At the ML-r²SCAN+U and HSE06 level, BaSr2MgO5 (#8) shows a static dielectric constant of 15.5. According to ML-HSE, BaY2S4 (#141) has a static dielectric constant of 13.2. According to ML-r²SCAN+rVV10 and PBEsol+U, Ga2Sn6Ge3Te2S9 (#82) has a static dielectric constant of 39.1. According to ML-r²SCAN, Ba2HoNbO6 (barium holmium niobate) (#87) has a static dielectric constant of 42.4. At the ML-r²SCAN level, Zn(PF6)F (#139) shows a static dielectric constant of 6.29. At the ML-r²SCAN level, Cu2ZnSiSe2S2 (Fmm2) shows a static dielectric constant of 9.9. At the ML-r²SCAN level, MgZn15Si8O40 (P1) shows a static dielectric constant of 6.21. According to ML-r²SCAN, Sr5(PO4)3Cl (P63/m) has a static dielectric constant of 9.4.